- InGa7N8 (space group Cm), Si on N's site: ML-HSE06 (remark: further charges may be stable) (+/0) charge transition level above the VBM 1.30 eV